# Surrogate-model predictions

At the ML-r²SCAN level, RbMg4AsP2 (space group P4/mmm) shows an electronic contribution to the dielectric constant of 6.18. According to ML-r²SCAN, LiNbO2(01-12) surface (space group R-3m) has an ionisation energy of 2.88 eV. According to ML-r²SCAN+rVV10, the Pd(111)/MgO(001) interface (remark: this method failed a lab check) has an ideal work of separation of 1.03 J/m^2. At the ML-r²SCANh level, Ga2SeS2 (space group Imm2) shows a static dielectric constant κ of 8.9. According to ML-r²SCAN+rVV10 with HSE06 band edges, a film of Fm-3m LiBr(100) on P-4m2 HgCdTe2(100) [zincblende (110)] has a barrier height for holes going from LiBr to HgCdTe2 of -1.96 eV. According to ML-r²SCAN, Nb2Ni2Rh (space group F-43m) has a ħω_p of 3.49 eV. According to ML-r²SCAN+rVV10, amorphous In58Si23Hf19 oxide (remark: a learned potential made the glass) has a Young's modulus (Y) of 103 GPa. According to ML-r²SCAN, a dilute Mn solute in Ag (space group P63/mmc) has an impurity solution energy relative to its pure element of 0.23 eV.